Surrogate-model predictions

We ran ML-r2SCAN+rVV10 on the orthorhombic YGe3(010)/cubic Laves phase HfMo2(110) interface and found that its interfacial work of separation is 4.4 J m⁻².
We ran ML-r2SCAN+rVV10 on Pnma Ir2Si(100) on I4/mmm Pt2Si(100) and found that its interfacial work of separation is 3.9 J m⁻².
We ran ML-r2SCAN+rVV10 on I4/mmm TiAl3(001) on Fm-3m Co2MnSn(100) and found that its interfacial work of separation is 4.6 J m⁻².
When the D0a Cu3Al(001)/enargite-type copper selenophosphate (110) interface is calculated with ML-r2SCAN+rVV10 (remark: this method failed a lab check: work of separation), the interfacial work of separation is 1.1 J m⁻².
When the body-centered cubic molybdenum(110)/orthorhombic Ta3S2(010) interface is calculated with ML-r2SCAN+rVV10, the interfacial work of separation is 2.1 J m⁻².
When the CrSi2-type tantalum digermanide (10-10)/α-ZnAl2S4(110) interface is calculated with ML-r2SCAN+rVV10 (remark: this method failed a lab check: work of separation), the interfacial work of separation is 1.4 J m⁻².
We ran ML-r2SCAN+rVV10 on the cubic ScPdSb(100)/cubic calcium sulfide (100) interface and found that its interfacial work of separation is 0.7 J m⁻².
We ran ML-r2SCAN+rVV10 on the tetragonal FeNi(001)/orthorhombic copper germanium telluride (121) interface and found that its interfacial work of separation is 2 J m⁻².
When the rutile-type ruthenium dioxide (110)/WC-type zirconium monotelluride (10-10) interface is calculated with ML-r2SCAN+rVV10, the interfacial work of separation is 1.2 J m⁻².
We ran ML-r2SCAN+rVV10 on the tetragonal niobium phosphide (101)/trigonal Hf2N2S(0001) interface (remark: this method failed a lab check: work of separation) and found that its interfacial work of separation is 1.6 J m⁻².
We ran ML-r2SCAN+rVV10 on P63/mmc CuS(0001) on P-6m2 LiPd(0001) and found that its interfacial work of separation is 2.8 J m⁻².
We ran ML-r2SCAN+rVV10 on the orthorhombic Pt2Ge3(100)/orthorhombic K2PtS2(011) interface (remark: this method failed a lab check: work of separation) and found that its interfacial work of separation is 0.9 J m⁻².